A fitted model's guesses for real and hypothetical materials (not first-principles results).

Q: What does ML-r2SCAN on a learned potential's paths give for F migration by the interstitial mechanism in CaF2 (Fm-3m) (charge: -1, path: the easiest)?
A: The migration barrier is 0.61 eV.

Task: estimate the ML-HSE06 on a learned potential's paths result for K migration by the vacancy mechanism in KC6O3YH2Cl2 (P-1) (charge: 1, path: the easiest).
Answer: migration barrier 0.60 eV